These notes report only estimates from a machine-learned model of what the named methods would give, not calculations or measurements. Some random noise has been added.

In estimated HSE06, the total cluster binding energy associated with a single BiAs3V defect in Ge (Fd-3m) (remark: all defects neutral) is 6.27 eV.
The estimated r2SCAN+rVV10 value of the relaxed separation energy per unit area for the Mo(110)/Sr-ended orthorhombic perovskite-type SrHfO3(010) boundary decorated with S impurities at 1.2e15 cm⁻² (remark: this method failed a lab check: a work of adhesion's change between two substrates) is 0.8 J/m2.
The table lists the estimated HSE06 binding energy (separated minus paired, all defects neutral) for Au on the Ce sublattice in the first coordination shell of a single Ce vacancy in fluorite CeO2 as -0.1 eV.
Turning to the interface between Au(111) and rhombohedral oxyfluoride-type YOF(0001) containing C impurities at 1.0e15 cm⁻² (remark: this method failed a lab check: a work of adhesion's change between two substrates), the estimated r2SCAN+rVV10 relaxed work of separation (cost per unit area of detaching the film, with the impurity on the more favourable face) amounts to 0.3 J/m².
